# Approximate values from a learned model for real and hypothetical materials (not first-principles results)

ML-r2SCAN+rVV10 run on Te13H18BrClS3 [P21, monoclinic] finished: average electron effective mass = 1.06 mₑ
ML-HSE06 with spin-orbit coupling where it matters, over all directions run on CdBPO [P-1] finished: average electron effective mass = 0.37 mₑ
ML-r2SCAN run on MgTaF6 [C2/m, monoclinic] finished: average electron effective mass = 15.2 mₑ
ML-HSE06 with spin-orbit coupling where it matters, over all directions run on Hf2OTe3 [P21/m, monoclinic] finished: average electron effective mass = 0.60 mₑ
ML-r2SCAN+U run on Cs4MnZnF10 [R-3c] finished: average electron effective mass = 21.9 mₑ
ML-r2SCAN+rVV10 run on BaAg2F12 [P-4m2, tetragonal] finished: average electron effective mass = 1.69 mₑ
ML-r2SCAN run on Ba4OI6 [P63mc] finished: average electron effective mass = 1.17 mₑ
ML-r2SCAN run on RbCaUAgHgSe5 [P-1, triclinic] finished: average electron effective mass = 8.8 mₑ
ML-r2SCAN run on RaO (radium oxide) [Fm-3m, cubic] finished: average electron effective mass = 0.43 mₑ
ML-r2SCAN run on LiTlF4 [P3121, trigonal] finished: average electron effective mass = 0.59 mₑ
ML-r2SCAN+rVV10 run on Li2TlBiCl6 [R-3, rhombohedral] finished: average electron effective mass = 0.94 mₑ
ML-r2SCAN+rVV10 run on K2ZrFeBr6 [R-3, rhombohedral] finished: average electron effective mass = 4.3 mₑ
ML-r2SCAN+rVV10 run on H18C21SN4O2 [P21/c, monoclinic] finished: average electron effective mass = 7.9 mₑ
ML-r2SCAN run on RbBa2Ta5O15 [Pc] finished: average electron effective mass = 0.83 mₑ
ML-r2SCAN+rVV10 run on Rb2KBAs2 [C2/m] finished: average electron effective mass = 0.55 mₑ
ML-r2SCAN+rVV10 run on Tl6SnCl8 [R-3, rhombohedral] finished: average electron effective mass = 0.98 mₑ
ML-r2SCAN+rVV10 run on K2AgSbCl6 [Fm-3m, cubic] finished: average electron effective mass = 0.40 mₑ
ML-r2SCAN run on CaSnWO6 [P-31c, trigonal] finished: average electron effective mass = 0.98 mₑ
ML-r2SCAN+rVV10 run on ZrTlAg3Te2Se2 [P-43m, cubic] finished: average electron effective mass = 0.83 mₑ
ML-r2SCAN+rVV10 run on Ba9Mg6Hg2Bi8Te3Se26 [I-4m2, tetragonal] finished: average electron effective mass = 0.243 mₑ
ML-r2SCAN+U run on SrMnF5 [C2/c, monoclinic] finished: average electron effective mass = 6.8 mₑ
ML-r2SCAN run on Ca2Si3O8 [C2/m] finished: average electron effective mass = 0.51 mₑ
ML-r2SCAN+rVV10 run on TiOBr2 [Immm] finished: average electron effective mass = 0.84 mₑ
ML-r2SCAN run on RaAlF5 [Im-3m] finished: average electron effective mass = 0.47 mₑ